Estimated by a model fitted to DFT

β-Si3N4, Be interstitial defect complexed with Ca replacing Si (Be_i–Ca_Si)
functional: ML-estimated HSE06
complex binding energy (Ca_Si^{2-} + Be_i^{0} ⇌ (Ca_Si–Be_i)^{2-}, energy cost of separating the pair): 0.68 eV